Machine-learning estimates for real and hypothetical materials (not first-principles results)

At the ML-r²SCAN level, a neutral Sr vacancy in Sr4AuZn in P4/mmm (Sr-rich) shows a formation energy of 1.23 eV.
According to ML-r²SCAN, CrRh6Pt in #123 has a modulus of elasticity in shear of 145 GPa.
At the ML-r²SCAN level, amorphous SiO2/HfO2 with an oxide layer of 75% Sc and 25% Ge (remark: a learned potential made the glass; this method failed a lab check; the HfO2 is largely crystalline) shows a ΔVT of -0.119 V.
At the ML-r2SCAN+rVV10 level, a-Lu0.85Hf0.15 (remark: a learned potential made the glass) shows a ρ of 10.58 g/cm3.
According to ML-HSE, C15H10BrClO3 in #81 has an electronic part of the relative permittivity (εel) of 2.89.
At the ML-r2SCAN+rVV10 level, Rb3GdI6 in #5 shows a formation energy per atom of -1.66 eV atom⁻¹.
At the ML-r²SCAN level, Hf3Sr on amorphous HfO2 with 2 O/nm² between them (remark: a learned potential made the glass) shows an unrelaxed work of adhesion of 3.18 J m-2.
According to ML-r2SCAN+rVV10 with HSE06 band edges, tetragonal CuGaSe2(110) with a monoclinic HfSe3(001) overlayer has a valence-band offset (HfSe3 minus CuGaSe2) of -0.23 eV.
According to ML-r2SCAN+rVV10, Ta3CdInF20 in #22 has a bulk modulus B of 34.1 GPa.
According to ML-HSE, Sr4GeSi in #186 has a predicted band gap Eg of 0.58 eV.
At the ML-r²SCAN level, Li3Cu8Ni3Ge3Sb7 in #24 shows a bulk modulus B of 89 GPa.
According to an ML model of a learned potential, melt-quenched amorphous Si0.52La0.34Ti0.14O1.83 has a ρ of 3.98 g/cm3.
At the ML-PBEsol+U level, Ca6Al3O14 in P3 (remark: without LO-TO splitting) shows a highest optical phonon frequency at Γ of 1043 cm-1.
At the ML-r²SCAN level, SrFeAlTiN2(101) in #11 shows a work function φ of 2.63 eV.
According to ML-HSE, La on Pb's site in PbSe in Fm-3m (remark: further charges may be stable) has a (+1/0) thermodynamic transition level above the valence band edge of 0.72 eV.
At the ML-HSE level, Li4Al3NbO8 in #156 shows an electronic part of the relative permittivity (εel) of 3.73.
According to ML-r²SCAN, Y5ZrP6 in C2/m has a predicted band gap Eg of 0.00 eV.
According to ML-r²SCAN, PtLaPd6B in #129 has a bulk modulus B of 160 GPa.
According to ML-r²SCAN, Ti5Co3 in P4/mmm has a resistivity ρ at 300 K of 24.7 uOhm cm.
According to ML-r²SCAN, BaPd9As5 in #194 has an intraband plasma frequency of 2.64 eV.
At the ML-r²SCAN level, amorphous Mo44Ge34Sn16Ga6 oxide (remark: a learned potential made the glass) shows a static relative permittivity of 9.1.
At the ML-r²SCAN level, Sr3CaCu4O8 in #47 shows a bulk modulus B of 122 GPa.
At the ML model of a dielectric-dependent hybrid + SOC level, β-AlIn0.25Ga0.75O3/β-Ga2O3 on β-Al1.25Ga0.75O3(001) (remark: this method failed a lab check) shows a valence-band offset (β-AlIn0.25Ga0.75O3 minus β-Ga2O3) of -0.08 eV.
At the ML-r²SCAN level, Mo-doped Ni at 550 K shows a free energy of grain boundary segregation of -0.28 eV.